compound; symmetry; method; high-frequency relative permittivity
CaGe4O9; P321; ML-DFT (r2SCAN); 3.25
Cd3Zn2P2Se6S3; R-3; ML-r²SCAN and r²SCAN+rVV10; 6.24
GeO; Pnma; ML-r²SCAN and r²SCAN+rVV10; 6.38
AlTlSi3O8; P-1; ML-HSE06+D3; 2.63